At the ML-r2SCAN meta-GGA level, Ba4 Mg3 O8 Zn1 [C2] shows a m_h* of 5.2 m_0.

At the ML-r2SCAN meta-GGA level, Al1 Co4 Cu1 Se8 [F-43m] shows a m_h* of 2.77 m_0.

At the ML-r2SCAN meta-GGA level, RbZnH2F [P4/mmm] shows a m_h* of 0.59 m_0.

According to ML-r²SCAN+rVV10, TaOCl3 [P42/mnm] has a m_h* of 2.81 m_0.